Estimates from a network trained on simulations for materials that may not exist

## SrLiTh4Te6 in No. 186
ML-r²SCAN+rVV10 results
single-crystal elastic constant C13: 43 GPa